Neural-network predictions (not calculations)

According to ML-r²SCAN, Al1 La1 O3 in #62 has an isotopically pure average lattice thermal conductivity at room temperature (r2SCAN, BTE) of 8.6 W/(m K).
At the ML-r2SCAN with HSE06's shift level, amorphous Si50Ti50 oxide (remark: a learned potential made the glass; this method failed a lab check) shows a predicted Tauc band gap of 4.52 eV.